# ML estimates for real and hypothetical materials (not simulated directly)

ML-DFT-r2SCAN predicts that Mg4Zn3O7 [Cmmm] has an average linear thermal expansion coefficient at 300 K of 11.7 ×10⁻⁶ K⁻¹. ML-DFT-r2SCAN predicts that KPrP4O12 [C2/c] has an average linear thermal expansion coefficient at 300 K of 11.5 ×10⁻⁶ K⁻¹.